Estimated by a model fitted to DFT

Fm-3m Co2FeAl(110) on F-43m Li2AgSb(110)
functional: estimated r²SCAN+rVV10
remark: this method failed a lab check: work of separation
work of separation: 2.07 J/m²

P63/mcm Hf5Ge3(10-10) on Cmcm ZrSi(010)
functional: estimated r²SCAN+rVV10
work of separation: 3.57 J/m²

P6/mmm TaB2(10-12) on P3121 BaZnO2(01-12)
functional: estimated r²SCAN+rVV10
remark: this method failed a lab check: work of separation
work of separation: 1.91 J/m²

YRh2(110) with a LaMg3(110) overlayer
functional: estimated r²SCAN+rVV10
work of separation: 3.13 J/m²

P31c Si3N4(10-10) on Pbca ZnAs(010)
functional: estimated r²SCAN+rVV10
work of separation: 2.44 J/m²

Ti2O(10-10) with a HfH2(101) overlayer
functional: estimated r²SCAN+rVV10
work of separation: 3.57 J/m²

orthorhombic SrZrO3(010) with a Li(110) overlayer
functional: estimated r²SCAN+rVV10
remark: this method failed a lab check: work of separation
work of separation: 1.13 J/m²

MnF2(110) with a CuAl2(101) overlayer
functional: estimated r²SCAN+rVV10
remark: this method failed a lab check: work of separation
work of separation: 0.95 J/m²

body-centered cubic W(100) with a La2BiO2(103) overlayer
functional: estimated r²SCAN+rVV10
work of separation: 2.22 J/m²

Pbam Ru5Si3(110) on Cc Cu2GeSe3(010)
functional: estimated r²SCAN+rVV10
remark: this method failed a lab check: work of separation
work of separation: 2.52 J/m²

Nb3Au(100) with a LaCuO3(01-12) overlayer
functional: estimated r²SCAN+rVV10
work of separation: 7.54 J/m²

cubic ZrO2(110) with an InBi(102) overlayer
functional: estimated r²SCAN+rVV10
remark: this method failed a lab check: work of separation
work of separation: 0.62 J/m²

Pm-3m BaMoO3(100) on I4/mmm SrO2(001)
functional: estimated r²SCAN+rVV10
remark: this method failed a lab check: work of separation
work of separation: 1.08 J/m²

NaCl(100) with a Cd(0001) overlayer
functional: estimated r²SCAN+rVV10
remark: this method failed a lab check: work of separation
work of separation: 0.28 J/m²

RuB2(100) with a ThIr5(0001) overlayer
functional: estimated r²SCAN+rVV10
work of separation: 5.21 J/m²

LaSn3(100) with a CuAu(001) overlayer
functional: estimated r²SCAN+rVV10
work of separation: 2.42 J/m²